ML estimates for real and hypothetical materials.

Within ML-r2SCAN and r2SCAN+rVV10, NaHgI3 (P3121) is found to have a static εr of 10.6.
β-Al1.5In0.5O3/β-Al1.25In0.25Ga0.5O3 on β-AlGaO3(010) was studied in an ML model of a dielectric-dependent hybrid + spin-orbit coupling (remark: this method failed a lab check), where its valence band lineup (β-Al1.5In0.5O3 measured from β-Al1.25In0.25Ga0.5O3) equals -0.07 eV.